Estimates from a network trained on simulations for real and hypothetical materials (not calculations):

crystal; symmetry; method; vacuum work function [eV]
Mo2TiC2(100); C2/c; ML-DFT (r2SCAN); 4.4
Cu8TiSc3(100); Fd-3m; ML-DFT (r2SCAN); 3.7
Ru3Ir9Sc4(001); P-4m2; ML-DFT (r2SCAN); 4.1
Ir3Ag4V8Al(001); P4/mmm; ML-DFT (r2SCAN); 4.1